Values estimated by a neural network for possibly hypothetical materials (not calculations)

According to ML-HSE06 hybrid DFT, InAs2O6I (C2/c) has an ε∞ of 3.5.
According to ML-RPBE, MgV4GaC2(10-12) (P-6m2) has an OH adsorption energy (RPBE) of -1.8 eV.
At the ML-r2SCAN meta-GGA level, N2H4·H2O(10-11) (P3_121) (from the bulk band edges) shows an ionization energy of 5.9 eV.
At the ML-r2SCAN+rVV10 level, a cubic CdSe(111)A/orthorhombic SrZrO3(001) junction (remark: this method failed a lab check) shows a work of separation per unit area of 0.9 J/m2.
According to ML-r2SCAN meta-GGA, La2HfO5 (Cmc21) has a modulus of rigidity (G) of 44 GPa.
According to ML-r2SCAN meta-GGA, Nb3La deposited on a-ZrO2 (remark: a learned potential made the glass; this method failed a lab check) has an effective metal work function of 3.6 eV.
At the ML-r2SCAN with hybrid band edges level, a-Al0.6Zr0.4O1.7 on a Si substrate (remark: a learned potential made the glass; this method failed a lab check) shows a conduction-band offset ΔEc (barrier for electrons) of 1.4 eV.
At the ML-r2SCAN with HSE06 band edges level, the ScCu2Ga/ZnTe(110) interface (remark: this method failed a lab check) shows an electron barrier height of 0.8 eV.